Estimated by a model fitted to DFT

{"compound": "Pm-3m NbIr3(100) on P-3m1 CaCd2Sb2(0001)", "method": "ML-predicted r²SCAN+rVV10", "remark": "this method failed a lab check: work of separation", "work of separation [J/m²]": 2.72}